Formula, Functional, Remark, Ideal work of separation (W_sep) [J m⁻²]
CuAu(101) on top of delafossite-structured CuAlO₂(01−12), ML-r2SCAN+rVV10, this method failed a lab check, 1.04
Li(110) on top of lithium niobate-structured LiNbO₃(11−20), ML-r2SCAN+rVV10, this method failed a lab check, 1.61
Ir(001) on top of rock salt-structured NbN(001), ML-r2SCAN+rVV10, this method failed a lab check, 3.98
Al3Sc(111) on LaAlO3(10−14) (rhombohedral perovskite structure), ML-r2SCAN+rVV10, this method failed a lab check, 1.27
Pd(001) on top of C40-structured VSi₂(0001), ML-r2SCAN+rVV10, this method failed a lab check, 4.58
CuZn(110) on top of ζ-Fe2N-structured W₂C(101), ML-r2SCAN+rVV10, this method failed a lab check, 3.18
Ba(110) on Sn-ended CaSnO3(010) (orthorhombic perovskite structure), ML-r2SCAN+rVV10, this method failed a lab check, 2.67
La(111) on top of Sr-terminated orthorhombic perovskite-structured SrZrO₃(101), ML-r2SCAN+rVV10, this method failed a lab check, 1.25
K(110) on top of ZrO₂(210) (polar orthorhombic hafnia type), ML-r2SCAN+rVV10, this method failed a lab check, 0.69
W(110) on W5Si3(101) (W5Si3 structure), ML-r2SCAN+rVV10, this method failed a lab check, 5.11
RuAl(110) on top of orthorhombic perovskite-structured LaInO₃(100), ML-r2SCAN+rVV10, this method failed a lab check, 2.01
Ni(001) on top of orthorhombic perovskite-structured LaScO₃(010), ML-r2SCAN+rVV10, this method failed a lab check, 1.78
Cd(0001) on top of FeSi-structured CoSi(001), ML-r2SCAN+rVV10, this method failed a lab check, 1.69
Pd(111) on top of rock salt-structured ZrC(001), ML-r2SCAN+rVV10, this method failed a lab check, 3.24
NiAl(110) on top of lithium niobate-structured LiNbO₃(11−20), ML-r2SCAN+rVV10, this method failed a lab check, 1.09
Sc(0001) on top of Sr-terminated orthorhombic perovskite-structured SrZrO₃(101), ML-r2SCAN+rVV10, this method failed a lab check, 1.51